Neural-network predictions

Compound	Symmetry	System	Method	Remark	Ionisation energy [eV]
ScAgSe2 (100) surface	#227	-	ML-DFT (r2SCAN)	-	5.28
ZrSm2PbO7 (11-1) surface	#13	-	ML-r2SCAN+U	4f levels left out	6.29
RuCa4Se6 (11-20) surface	#167	-	ML-DFT (r2SCAN)	-	3.91
Be2SeS (100) surface	#59	-	ML-DFT (r2SCAN)	-	6.23
C4H2O2SCl2 (211) surface	#15	-	ML-DFT (r2SCAN)	-	6.23
RuCrCuO6 (13-3) surface	#9	-	ML-r2SCAN+U+rVV10	-	6.71
V3LiBr4 (230) surface	#31	-	ML-DFT (r2SCAN)	-	4.21
gallium iron oxide (FeGaO3)	#2	(100) surface	ML-r2SCAN+U	-	6.65
SrSb2O6	P42/mnm	(100) surface	ML-r2SCAN+rVV10	-	7.50
Ag4K2PI3 (01-12) surface	#164	-	ML-DFT (r2SCAN)	-	4.38
MgAgCsS2 (001) surface	#67	-	ML-DFT (r2SCAN)	-	3.21
HfGe3O8	P-1	(010) surface	ML-r2SCAN+rVV10	-	7.95